crystal	method	remark	ideal work of separation [J/m2]
Pb(001)/rutile-structured GeO2(100) interface	ML-r2SCAN+rVV10	this method failed a lab check	0.43
Al(001)/Pt2Si(101) interface	ML-r2SCAN+rVV10	this method failed a lab check	2.89
RuAl(110)/MoN(10−11) interface	ML-r2SCAN+rVV10	this method failed a lab check	3.81
Sr(111)/Ti-ended Ti5Si3(0001) interface	ML-r2SCAN+rVV10	this method failed a lab check	1.60
Ti(0001)/ZnF2(100) interface	ML-r2SCAN+rVV10	this method failed a lab check	3.50
Sb(0001)/Ta-ended Ta2AlC(0001) interface	ML-r2SCAN+rVV10	this method failed a lab check	2.11
V(110) on TiSi(110) (FeB structure)	ML-r2SCAN+rVV10	this method failed a lab check	3.99
Ru(0001)/PtSi(210) interface	ML-r2SCAN+rVV10	this method failed a lab check	3.62
RuAl(110)/zinc blende-structured SiC(110) interface	ML-r2SCAN+rVV10	this method failed a lab check	3.61
Li(110) on W2B(101) (CuAl2 structure)	ML-r2SCAN+rVV10	this method failed a lab check	2.57
W(110)/Mo2N(001) interface	ML-r2SCAN+rVV10	this method failed a lab check	4.53
AgMg(110)/BaF2(110) interface	ML-r2SCAN+rVV10	this method failed a lab check	0.56
Ag(111)/MoSi2(001) interface	ML-r2SCAN+rVV10	this method failed a lab check	2.24
Sn(100)/corundum-structured In2O3(0001) interface	ML-r2SCAN+rVV10	this method failed a lab check	1.02
Au(111)/Ti2N(101) interface	ML-r2SCAN+rVV10	this method failed a lab check	3.07
Cu3Au(111)/BaO(110) interface	ML-r2SCAN+rVV10	this method failed a lab check	1.06